| Compound | Space group | Method | Bulk modulus [GPa] |
|---|---|---|---|
| Mg2Mn3Sb | C2 | ML-r2SCAN | 54 |
| Cu8 Ga9 Ge1 Ir4 Si2 | Cmcm, no. 63 | ML-r2SCAN | 152 |